Estimated by a model fitted to DFT

Formula  Symmetry  System  Theory  Remark  Result
HfSiO4  I41/amd  N on O's site next to interstitial Cu  ML-estimated DFT-HSE06  shallow levels aren't counted  donor level (+/0) above Ev 2.88 eV
monoclinic HfO2  P21/c  N on O's site next to P on Hf's site  ML-predicted DFT-HSE06  shallow levels aren't counted  transition level (0/2-) above Ev 4.48 eV
α-Al2O3  R-3c  Sn on Al's site next to a vacancy of Al  ML-DFT-HSE06  shallow levels aren't counted  double acceptor level (-/2-) above Ev 1.6 eV
silicon-I  -  Li_{i}–Na_{i}  ML-estimated DFT-HSE06  shallow levels aren't counted  transition level (2+/0) above Ev 0.98 eV
α-quartz silicon dioxide  P3_221, no. 154  V_{Si}–F_{i}  ML-estimated DFT-HSE06  shallow levels aren't counted  acceptor ionization energy (0/-) 2.59 eV
monoclinic ZrO2  P21/c  Ta on Zr's site next to interstitial Mn  ML-DFT-HSE06  shallow levels aren't counted  transition level (4+/3+) above Ev 1.8 eV